Compound & Symmetry & Functional & Interband ε2 (3 eV) \\
\hline
Pd2Cu3B2 & C2/m, monoclinic & ML-r2SCAN & 11.2 \\
La3FeS2 & I4/mmm, tetragonal & ML-r2SCAN+rVV10 & 7.06 \\